Surrogate-model predictions

Formula & Method & Remark & Work of separation [J m⁻²] \\
\hline
PrMg2(111) on Ag(111) & surrogate r²SCAN+rVV10 & - & 1.9 \\
PtTe(0001) on BeS(111)A & surrogate r²SCAN+rVV10 & this method failed a lab check: work of separation & 0.4 \\
Mo(110) on monoclinic BiVO4(11-1) & surrogate r²SCAN+rVV10 & this method failed a lab check: work of separation & 1.9 \\
I-4 ZnGa2Te4(100) on Fm-3m CaSe(100) & surrogate r²SCAN+rVV10 & - & 0.3 \\
VRh3(100) on Y2C3(100) & surrogate r²SCAN+rVV10 & - & 3.1 \\
MgWO4(−111) (wolframite type) with an Al(001) overlayer & surrogate r²SCAN+rVV10 & this method failed a lab check: a work of adhesion's change between two substrates & 1.3 \\
NbSi2(10-10) on TiIr3(110) & surrogate r²SCAN+rVV10 & - & 5.8 \\
Fd-3m NdPt2(111) on Pnnm CrB4(001) & surrogate r²SCAN+rVV10 & - & 3.8 \\
LaGa2(10-12) on AuSn(10-10) & surrogate r²SCAN+rVV10 & - & 2 \\
P-3m1 Ta2C(10-10) on Pmmn Ag3Sn(001) & surrogate r²SCAN+rVV10 & - & 3.4 \\
NdB6(111) on TiNiSn(110) & surrogate r²SCAN+rVV10 & this method failed a lab check: work of separation & 2.3 \\
LaRh2(100) on ScSe(100) & surrogate r²SCAN+rVV10 & - & 2.1 \\
IrO2(100) on LaRu2(100) & surrogate r²SCAN+rVV10 & - & 4.4 \\
BaPbO3(110) on CsBr(110) & surrogate r²SCAN+rVV10 & - & 0.5 \\
In(001) on BaSnO3(110) & surrogate r²SCAN+rVV10 & this method failed a lab check: work of separation & 1.1 \\
Ta-terminated Ta2AlC(0001) (211 MAX type) with a Sc(0001) overlayer & surrogate r²SCAN+rVV10 & this method has passed no lab check, and failed one on pairs that react & 3.8 \\
LaRh(001) on MgCN2(01-12) & surrogate r²SCAN+rVV10 & this method failed a lab check: work of separation & 0.8 \\
Pt(110) on La2O2S(01-11) & surrogate r²SCAN+rVV10 & this method failed a lab check: work of separation & 1.9 \\
Pnnm Pd2B(110) on I-42m Cu2ZnGeSe4(101) & surrogate r²SCAN+rVV10 & this method failed a lab check: work of separation & 1.4 \\
Pm-3m BaZrO3(110) on I-42d AgInS2(101) & surrogate r²SCAN+rVV10 & - & 1 \\
Fm-3m Ag(111) on Fdd2 Y3Ge5(001) & surrogate r²SCAN+rVV10 & - & 1.6 \\
LiTl(110) on Ta2B(001) & surrogate r²SCAN+rVV10 & - & 2.3 \\
Fm-3m GeTe(100) on I-42d MgSiAs2(101) & surrogate r²SCAN+rVV10 & - & 0.8 \\
Ru(0001) on K2PtCl4(201) & surrogate r²SCAN+rVV10 & this method failed a lab check: work of separation & 0.6 \\
TmIn3(110) on AlB2-type YSi2(10-11) & surrogate r²SCAN+rVV10 & - & 1.6 \\
PtCoO2(01−12) (delafossite type) with a Zn(0001) overlayer & surrogate r²SCAN+rVV10 & this method has passed no lab check, and failed one on pairs that react & 1.5 \\
PdS2(001) on SiO2(001) [I-42d] & surrogate r²SCAN+rVV10 & - & 0.5 \\
FePd(001) on Zr3Te(110) & surrogate r²SCAN+rVV10 & - & 4.5 \\
hexagonal CdS(0001)B on Mg3Sb2(0001) & surrogate r²SCAN+rVV10 & - & 1.2 \\
LaZn(110) on Ca2Sn(001) & surrogate r²SCAN+rVV10 & this method failed a lab check: work of separation & 1.2 \\
IrO2(110) on Cd(0001) & surrogate r²SCAN+rVV10 & - & 1.7 \\
Ibam Ti6Ge5(110) on P63/mmc TiSe(10-10) & surrogate r²SCAN+rVV10 & - & 1.7 \\